amorphous Sn60Ga22Al18 oxide
functional: ML-r2SCAN+rVV10
remark: a learned potential made the glass
density ρ: 5.91 g/cm^3